Ga<sub>3</sub>MnRh<sub>2</sub>Ti<sub>3</sub> (#189) by ML-r2SCAN → imaginary part of the dielectric constant due to interband transitions at 1 eV 25.5
GaRhZn<sub>3</sub> (#63) by ML-r2SCAN → hyperbolic bandwidth 0.000 eV